Surrogate-model predictions

crystal & functional & work of separation [J/m2] \\
\hline
CaS(100)/K$_3$P(0001) stack & ML-predicted r²SCAN+rVV10 & 0.3 \\